Estimated by a model fitted to DFT

Compound	Symmetry	Case	Theory	Remark	Result
bixbyite In2O3	Ia-3	yttrium substituting for indium beside sulfur on the oxygen site	ML-estimated HSE06	shallow levels aren't counted	transition level above valence band (+2/0) 1.65 eV
α-Al2O3	-	K on Al's site next to Ti on Al's site	estimated HSE06	-	binding energy evaluated at the conduction band's bottom -0.7 eV
bulk 2H-WSe2	-	+2 state of Pt in interstitial configuration	estimated HSE06	-	kinetic barrier to long-range diffusion 1.17 eV
SiC	-	Mo_int^+2, 4H	ML-predicted r2SCAN	-	migration barrier 3.16 eV
monoclinic HfO2	-	As_Hf-Y_Hf pair	surrogate HSE06	shallow levels aren't counted	thermodynamic +1/0 level above the valence band 0.5 eV
α-quartz SiO2	-	Be on Si's site next to N on O's site	estimated HSE06	shallow levels aren't counted	transition level above valence band (+1/0) 2.08 eV
rutile TiO2	-	Sr_Ti-Sr_Ti complex	ML-HSE06	-	binding energy (positive if they attract) (Sr_Ti(-2) + Sr_Ti(-2) → Sr_Ti–Sr_Ti(-4)) -0.16 eV
hexagonal La2O3	P-3m1	V_O defect directly beside As on the La sublattice	surrogate HSE06	-	binding energy of the complex formed via As_La(-2) + v_O(+2) → As_La–v_O(0) 1.43 eV